Estimated by a model fitted to DFT

1. orthorhombic RuB2 (110)/α-V3S (110): ML-estimated r²SCAN+rVV10 work of separation W_sep 3.59 J/m2
2. F-43m AgI(110) on Pm-3m SrTiO3(110): ML-estimated r²SCAN+rVV10 work of separation W_sep 0.41 J/m2
3. fcc Pd (100)/cubic TiRu (100): ML-estimated r²SCAN+rVV10 work of separation W_sep 5.46 J/m2
4. cubic Si (100)/rhombohedral KLaTe2 (11-20): ML-estimated r²SCAN+rVV10 work of separation W_sep 0.93 J/m2
5. R-3 ZnPtF6(01-12) on P63mc AlN(11-20): ML-estimated r²SCAN+rVV10 work of separation W_sep 1.99 J/m2
6. cubic SrTl (100)/hexagonal WN (0001): ML-estimated r²SCAN+rVV10 work of separation W_sep 3.88 J/m2
7. tetragonal Sn (110)/cubic YPt3 (110): ML-estimated r²SCAN+rVV10 work of separation W_sep 3.39 J/m2
8. cubic Mo3Ga (100)/fcc Cu (110): ML-estimated r²SCAN+rVV10 work of separation W_sep 4.08 J/m2
9. TaN (11-20) (P-6m2)/cubic NiAl (110): ML-estimated r²SCAN+rVV10 work of separation W_sep 3.13 J/m2
10. P63/mmc Ho(0001) on Pnma HfSi(110): ML-estimated r²SCAN+rVV10 work of separation W_sep 2.88 J/m2
11. orthorhombic PdGe (101)/orthorhombic K2PtS2 (011): ML-estimated r²SCAN+rVV10 (remark: this method failed a lab check: work of separation) work of separation W_sep 0.69 J/m2
12. hexagonal Ru (0001)/monoclinic Ni3Sn4 (100): ML-estimated r²SCAN+rVV10 work of separation W_sep 3.16 J/m2
13. F-43m TiPtGe(110) on I-43d Sc4C3(110): ML-estimated r²SCAN+rVV10 work of separation W_sep 2.88 J/m2
14. P-3m1 SrMg2N2(10-11) on Pnma SnS(100): ML-estimated r²SCAN+rVV10 work of separation W_sep 0.52 J/m2
15. Fd-3m LuRh2(110) on R-3m Ti5Al2C3(0001): ML-estimated r²SCAN+rVV10 work of separation W_sep 4.58 J/m2
16. trigonal Nd2O2Se (0001)/rock-salt MgO (100): ML-estimated r²SCAN+rVV10 work of separation W_sep 0.83 J/m2
17. cubic RuSi (110)/layered antiperovskite Na4OI2 (001): ML-estimated r²SCAN+rVV10 work of separation W_sep 0.4 J/m2
18. trigonal BaZnO2 (10-10)/rhombohedral Ag3AsSe3 (11-20): ML-estimated r²SCAN+rVV10 work of separation W_sep 0.98 J/m2
19. orthorhombic Nb2C (011)/cubic CsPbCl3 (100): ML-estimated r²SCAN+rVV10 (remark: this method failed a lab check: work of separation) work of separation W_sep 1.55 J/m2
20. loellingite FeAs2 (101)/orthorhombic KNbO3 (100): ML-estimated r²SCAN+rVV10 work of separation W_sep 0.43 J/m2
21. P42/mnm MoO2(001) on Pmc21 ScAlN2(010) [wurtzite (10-10)]: ML-estimated r²SCAN+rVV10 (remark: this method failed a lab check: work of separation) work of separation W_sep 2.81 J/m2
22. tetragonal TaO2 (100)/palmierite-type Ba3V2O8 (0001): ML-estimated r²SCAN+rVV10 (remark: this method failed a lab check: work of separation) work of separation W_sep 0.45 J/m2
23. cubic LaPd3 (111)/rhombohedral InF3 (11-20): ML-estimated r²SCAN+rVV10 (remark: this method failed a lab check: work of separation) work of separation W_sep 1.64 J/m2
24. Tl (0001) on AlN (11−20): ML-estimated r²SCAN+rVV10 (remark: this method failed its lab check) work of separation W_sep 0.68 J/m2